Throughout this document, values are a machine-learned model's estimates of what the named functional would produce, not calculations or measurements. Some random noise has been added.

Modelling the Sn(100)-on-Li3PO4(110) interface carrying 10.4 atoms of fluorine per square nanometre (remark: not checked against measurements) with estimated r²SCAN, one finds that the interfacial work of separation (both surfaces relaxed, impurity retained by the one that binds it more strongly) is 0.54 J/m².
System: Ni(111) on LaOBr(001) with 1.3e15 atoms/cm² of chromium where the two meet (remark: not checked against measurements); functional: estimated r²SCAN; relaxed work of separation (cost per unit area of detaching the film, with the impurity on the more favourable face): 0.4 J/m².
With the estimated r2SCAN+rVV10 functional, the interfacial work of separation (both surfaces relaxed, impurity retained by the one that binds it more strongly) for HfC(001) covered first with an amount of titanium equivalent to 0.58 ML and then with W(110) (remark: this method has passed no lab check, and failed one on pairs that react) works out to 3.4 J/m².
For reference, the estimated HSE binding energy (positive if they attract) (between neutral defects) for a vanadium interstitial neighboring Sb at the Mg position in MgO is about 3.1 eV.
Property: binding energy for neutral pair from neutral constituents (positive means attraction); system: a Te atom occupying an O lattice site paired with a Re atom occupying a Hf lattice site in HfZrO$_4$ (hafnium zirconium oxide) (Pc, No. 7, compositionally ordered alloy); estimated HSE value: about 1.7 eV.
Estimated r²SCAN puts the work of separation (relaxed, with the impurity staying on whichever surface gives the lower energy) for LiF(110) covered first with 3.0e14 atoms/cm² of fluorine and then with In(101) (remark: not checked against measurements) at 0.79 J/m².
For the segregation energy per atom (most stable interface position minus a position inside the semiconductor) for indium substituting for Si at an interface site in the a-Sc0.9Al0.1O1.5/Si(001) stack (remark: an idealized interface; a learned potential made the glass), the estimated r²SCAN value is about -0.3 eV.
At the estimated r²SCAN level, the segregation energy per atom (most stable interface position minus a position inside the semiconductor) for an interstitial hydrogen atom placed at the Ca5Ge3-on-Si(110) interface (remark: an idealized interface) is -1.3 eV.
Going by estimated r²SCAN, the interface segregation energy for an interstitial aluminum atom at the buried interface of Cu2As (relaxed from COD 1527863)-covered Si(001) (remark: an idealized interface) should be about -2.00 eV.
